Estimates, from a fitted model

# ML-estimated ΔH_f [eV/atom]; ML-estimated compression modulus [GPa]
BaNaPO4, -3.0 65
K3TeAu4Cl19, -0.9 12.4
Gd2SeO6, -2.7 127
Ba2TmNb0.98Ta0.02La0.018O6.036, -3.5 148
EuTeSe3, -1.0 36.0
SrLa2O4, -3.5 91
CaBr2O6 (C2/c, no. 15), -0.78 31.1
Tl2Zn3, 0.06 48.2
Ag2SiS3, -0.49 54
KCuS, -0.9 31.5
SiAl6, -0.02 81
Rb2KLuCl6, -2.5 18.5
SmBr2, -2.1 21.5
Ta6S5, -0.9 147
Al3Zr5 (P63/mcm, no. 193), -0.47 103
ReH4NSe4, -0.21 14.8
TbEuO3 (Pnma, no. 62), -3.7 146
CuPO5H3, -1.5 42.8
MnBi10W3S25, -0.44 35.9
SbZn13, -0.05 70
Sr4Nb14O23, -2.7 190
Mg(GaF4)2, -3.2 52
Ag0.66In0.34, -0.05 78
Ni2.463Li13.957Si4, -0.25 37.2